Q: What does ML-r2SCAN+U give for Cu5Ho4LaO13 in No. 198?
A: The formation enthalpy is -2.47 eV per atom.